# Neural-network predictions for real and hypothetical materials (not calculations)

junction between Al$_{0.625}$Ga$_{0.375}$As and AlAs$_{0.6875}$P$_{0.3125}$ on a (001) GaAs substrate by ML-HSE06 with spin–orbit coupling (remark: this method failed a lab check) → hole barrier from the first layer into the second 0.34 eV
MoTe$_2$(001) (P2$_1$/m) on GaSb(100) (F$\bar{4}$3m) by ML-r2SCAN+rVV10 (remark: this method failed a lab check) → work of separation 0.35 J/m²
H$_5$C$_8$Cl$_5$O$_6$F$_6$ (P4$_2$/mnm) by ML-HSE → electronic permittivity 2.23
a-SiO$_2$/a-HfO$_2$ heterostructure with a ternary oxide interlayer of 50 cation% Ba and 50 cation% Sn by ML-r²SCAN (remark: a learned potential made the glass; this method failed a lab check; the HfO2 is largely crystalline) → threshold shift -0.796 V
PtCuRbS$_3$ (P$\bar{3}$1m), absolute temperature 300 K by ML-r²SCAN → isotopically pure lattice thermal conductivity 3.8 W/(m K)
Cu$_3$Au(111)/thortveitite-structured Y$_2$Si$_2$O$_7$(110) by ML-r2SCAN+rVV10 with HSE06 band edges → electron barrier 2.74 eV
SrAuIn (Pnma), (011) surface by ML-r²SCAN → surface energy 0.70 J/m2
amorphous Ba96Si4 oxide by ML-r²SCAN (remark: a learned potential made the glass) → static dielectric constant 17.9
amorphous Fe48Co17P26B9 by ML-r²SCAN (remark: a learned potential made the glass) → formation energy -0.14 eV/atom
SnGa$_4$Zn (C2/m) by ML-r²SCAN → predicted band gap 0.00 eV
Fe$_3$CaMg$_4$O$_{12}$ (P1) by ML-r2SCAN+rVV10 → predicted band gap 0.41 eV
(100)-oriented HgSrSi$_2$As$_4$ surface (I$\bar{4}$) by ML-r2SCAN+rVV10 → ionization energy 4.81 eV
MnCr$_2$V$_2$ (Cmcm) by ML-r²SCAN → formation energy -0.05 eV/atom
junction between ZnO and Al$_{0.375}$Ga$_{0.625}$N on a (10$\bar{1}$0) GaN substrate by ML-HSE06 with spin–orbit coupling (remark: this method failed a lab check) → electron barrier from the first layer into the second 0.73 eV
RhO$_2$H (Pmn2$_1$) by ML-r2SCAN+rVV10 → formation energy -1.04 eV/atom
TlFeReTe4 (I-4) by ML-r2SCAN+rVV10 → predicted band gap 0.37 eV
Na4Ra3Sb4 (Immm), interstitial F, in the growth that favours it most by ML-r2SCAN with HSE06 band edges (remark: further charges may be stable) → formation energy with Fermi level in mid gap 0.57 eV
non-crystalline Hf$_{83}$H$_{17}$ (mass density 2.196 g cm⁻³) by ML-r²SCAN (remark: a learned potential made the glass) → static dielectric constant 16.3
Rb2YInTe4 (I4/mcm) by ML-r2SCAN+rVV10 → mean electron effective mass 0.41 m_e
amorphous SiO2/HfO2 with an oxide layer of 75% Ca and 25% Ti by ML-r²SCAN (remark: a learned potential made the glass; this method failed a lab check; the HfO2 is largely crystalline) → threshold shift -0.660 V
Y$_4$Po$_3$Te$_3$ (Cc) by ML-r2SCAN+rVV10 (remark: without LO-TO splitting) → highest zone-center phonon frequency 170 cm-1
AlTa$_9$Si$_2$B$_9$ (I$\bar{4}$2m) by ML-r²SCAN → formation energy -0.74 eV/atom
TiRaF$_6$ (R$\bar{3}$), niobium-on-titanium substitution (NbTi), at the allowed chemical potentials that minimize its formation energy by ML-r2SCAN with HSE06 band edges (remark: further charges may be stable) → formation energy with Fermi level in mid gap -1.29 eV
Hf$_3$Ru$_3$As$_2$Ba (P$\bar{6}$2m) by ML-r2SCAN+rVV10 → bulk modulus 135 GPa
CaTiF$_6$ (Fm$\bar{3}$m) by ML-HSE → electronic permittivity 1.97
non-crystalline Ge$_{22}$Te$_{11}$Se$_{67}$ by ML-r²SCAN (remark: a learned potential made the glass) → static dielectric constant 9.4
MoVNbTa (Immm) by ML-r²SCAN → predicted band gap 0.00 eV
Fe13O15 (P-3m1) by ML-r2SCAN+U and HSE06 → electronic permittivity 5.65
BaMnOS (Cmc21) by ML-r²SCAN → predicted band gap 2.22 eV
junction between In$_{0.6875}$Ga$_{0.3125}$As and In$_{0.5}$Al$_{0.5}$As on a (001) In$_{0.25}$Al$_{0.75}$P substrate by ML-HSE06 with spin–orbit coupling (remark: this method failed a lab check) → hole barrier from the first layer into the second 0.36 eV
MgHgSn2P4 (I-4) by ML-r2SCAN+rVV10 → mean electron effective mass 0.092 m_e
Pd$_2$KF$_5$ (Imma), absolute temperature 300 K by ML-r²SCAN → isotopically pure lattice thermal conductivity 1.09 W/(m K)